Estimates, from a fitted model

For each compound: ML-estimated thermal conductivity [W/(m K)]; ML-estimated melting point [K]; ML-estimated Young's modulus [gigapascals]; ML-estimated Debye temperature [kelvin]
Sr2Al4Cd3Te3S8: 0.74 1302 50 236
MgP2Sn [I-42d]: 8.0 1187 74 345
Hf2B: 28.6 2427 245 355
CrSiPd3: 8.6 1426 160 294
Ba3(NiSb2)2: 8.9 1323 56 200
Ca5Si2Sb6: 1.62 1357 60 245
CsAlTe2 [I-42d, #122]: 1.17 1089 17.5 119
TlK9S5: 1.23 1057 25.6 212